crystal, space group, case, theory, remark, result
CsHF2, #140, "F vacancy (V_F), in the growth environment that most promotes this defect", ML-r2SCAN with HSE06 band edges, further charges may be stable, E_form (EF at midgap) 0.4 eV
Ge3Si, #115, interstitial Mg atom (Mg_i), "an ML model of the study of a defect (r2SCAN, against HSE06's band edges)", further charges may be stable, "defect formation energy for a midgap Fermi level, minimized over the allowed atomic chemical potentials 2.5 eV"
AgInSeTe, #9, "interstitial H atom (H_i), in the growth environment that most promotes this defect", ML-r2SCAN+rVV10 with HSE06 band edges, further charges may be stable, E_form (EF at midgap) 1.4 eV
MgGeO3, Cmcm, interstitial H, "an ML model of the study of a defect (r2SCAN, against HSE06's band edges)", further charges may be stable, "defect formation energy for a midgap Fermi level, minimized over the allowed atomic chemical potentials 0.6 eV"
C11H15BINO4, #4, "Ca dopant on an I site (Ca_I), in the growth environment that most promotes this defect", ML-r2SCAN+rVV10 with HSE06 band edges, further charges may be stable, E_form (EF at midgap) 3.8 eV
chalcopyrite MgSnSb2, -, "S dopant on a Sb site (S_Sb), in the growth environment that most promotes this defect", ML-r2SCAN+rVV10 with HSE06 band edges, further charges may be stable, E_form (EF at midgap) 2.0 eV
NdYSc2O6, #26, "interstitial Cl atom (Cl_i), in the growth environment that most promotes this defect", ML-r2SCAN with HSE06 band edges, further charges may be stable, E_form (EF at midgap) 4.4 eV
LaV3O9, #11, "interstitial H atom (H_i), in the growth environment that most promotes this defect", ML-r2SCAN with HSE06 band edges, further charges may be stable, E_form (EF at midgap) 0.0 eV
Ag2CrV2S6, #12, "P dopant on a S site (P_S), in the growth environment that most promotes this defect", ML-r2SCAN with HSE06 band edges, further charges may be stable, E_form (EF at midgap) 1.6 eV
MgHg2Te3, #44, "Te vacancy (V_Te), in the growth environment that most promotes this defect", ML-r2SCAN+rVV10 with HSE06 band edges, further charges may be stable, E_form (EF at midgap) 1.4 eV
Cu3Ga3Te4Se2, C2, "interstitial H, in the growth that favours it most", ML-r2SCAN+rVV10 with HSE06 band edges, further charges may be stable, E_form (EF at midgap) 1.9 eV
Mg2Cd3Se5, #119, In dopant on a Cd site (In_Cd), "an ML model of the study of a defect (r2SCAN+rVV10, against HSE06's band edges, with one trapped carrier's self-interaction removed)", further charges may be stable, "defect formation energy for a midgap Fermi level, minimized over the allowed atomic chemical potentials -0.4 eV"